# Values estimated by a neural network for materials that may not exist

With ML-r2SCAN meta-GGA, we obtain for Cu1 F5 Sn1 [No. 15] a predicted band gap Eg of 0.06 eV.